# Approximate values from a learned model for materials that may not exist

Ag8PbCd15Ga8S32 (space group P1), Ga and Ag on each other's sites, charge: 0 by ML-r2SCAN => defect formation energy E_form of a closely spaced antisite pair 0.84 eV
C2/m As2Te3(100) on C2/m In2Si2O7(110) by ML-r2SCAN+rVV10 with HSE06 band edges => band offset VBM(As₂Te₃) − VBM(In₂Si₂O₇) 3.14 eV
Sc₅Zn₃CdTe₂As₇ (space group C2/m) by ML-r2SCAN => Drude plasma frequency 2.54 eV
a-Ga₀.₇Y₀.₃O₁.₅ in contact with SiGe by ML-r2SCAN with hybrid band edges (remark: a learned potential made the glass; this method failed a lab check) => conduction band offset (Ga₀.₇Y₀.₃O₁.₅ relative to SiGe) 0.50 eV